Estimated by a model fitted to DFT

Task: estimate the ML-predicted HSE06 result for a complex of an Al atom occupying a Hf lattice site and a Si atom occupying an O lattice site in Hf1 O2 (Pca2₁).
Answer: binding energy (positive if they attract) (Al_Hf(-1) + Si_O(+6) → Al_Hf–Si_O(+5)) 3.22 eV

Q: What does ML-HSE06 give for a complex of a Cl atom occupying an O lattice site and a N atom occupying an O lattice site in wurtzite BeO (P6₃mc)?
A: The binding energy (positive if they attract) (Cl_O(+1) + N_O(-1) → Cl_O–N_O(0)) is 0.81 eV.

Q: What does ML-HSE06 give for a complex of an Al atom occupying a Si lattice site and interstitial Mn in 3C-SiC?
A: The binding energy (positive if they attract) (Al_Si(0) + Mn_i(+2) → Al_Si–Mn_i(+2)) is 1.74 eV.

Task: estimate the ML-HSE06 result for a complex of a Ge atom occupying a Zr lattice site and an I atom occupying an O lattice site in m-ZrO₂ (remark: shallow levels aren't counted).
Answer: transition level above valence band (+1/-1) 3.72 eV

Q: What does ML-predicted HSE06 give for a complex of an As atom occupying a Si lattice site and a Ca atom occupying a Si lattice site in α-quartz SiO₂ (remark: shallow levels aren't counted)?
A: The transition level above valence band (+2/+1) is 0.55 eV.

Task: estimate the ML-predicted r2SCAN result for diffusion of interstitial Ta in wurtzite AlN (1+ charge state).
Answer: migration barrier 1.86 eV

Q: What does ML-estimated HSE06 give for a complex of a Cl atom occupying an O lattice site and interstitial N in cuprite Cu₂O?
A: The binding energy (positive if they attract) (Cl_O(+1) + N_i(0) → Cl_O–N_i(+1)) is -0.06 eV.

Task: estimate the ML-HSE06 result for a complex of a P atom occupying an Al lattice site and a vacancy on the Al sublattice in cubic AlAs (remark: shallow levels aren't counted).
Answer: transition level above valence band (0/-1) 0.93 eV